formula  symmetry  method  magnitude of the conduction-band spin splitting [meV]
PbCl3F  No. 12  ML-r2SCAN+SOC  0.0